Estimates, from a fitted model

Yes — the room-temperature ML-estimated refractive index of Mg(NO3)2 (magnesium nitrate) is 1.36.